At the ML-r2SCAN level, triclinic CuAg10BrF12 (space group P-1) shows a modulus of elasticity in tension of 31 GPa.
At the ML-r2SCAN level, cubic Mg3HgIr8Se4S12 (space group Fd-3m) shows an optical index n of 3.2.
At the ML-r2SCAN level, hexagonal Al3AuSnS7 (space group P63) (at 300 K) shows a Cv-weighted anharmonic phonon linewidth as % of frequency of 2.2.
According to ML-r2SCAN, cubic Yb3ZnN (space group Pm-3m) has a mean vibrational frequency of 145 cm⁻¹.
According to ML-r²SCAN+U, triclinic Ba4MnTiO8 (space group P-1) has a magnetization M of 0.00 μ_B/atom.
According to ML-r²SCAN shifted to the HSE06 gap with spin–orbit coupling, monoclinic AsHg4S2Cl5 (space group P21) has a theoretical maximum power conversion efficiency of a 0.5 μm thick solar cell from direct absorption of 6 %.
According to ML-HSE06 with spin–orbit coupling, an InxAl1−xAs (x = 0.5625)/In0.3125Al0.6875As0.5Sb0.5 heterostructure on GaSb(001) has a predicted energy gap of the first layer of 0.9 eV.
At the ML-r2SCAN level, orthorhombic Ho(SO3)Br (space group Pnma) shows an electron effective mass for density of states calculations of 8 mₑ.